Estimated by a model fitted to DFT

We ran ML-predicted hybrid DFT (HSE06) on a pair made of Mo on the Hf site and H in an interstitial position in monoclinic HfO$_{2}$ (P2$_{1}$/c) (remark: shallow levels aren't counted) and found that its ε(+1/+2) − E$_{v}$ is 2.99 eV.
We ran estimated hybrid DFT (HSE06) on a pair made of Cu in an interstitial position and F in an interstitial position in alpha-quartz O$_{2}$Si (P3$_{2}$21) and found that its association energy (isolated defects minus complex) for neutral pair from neutral constituents is 5.87 eV.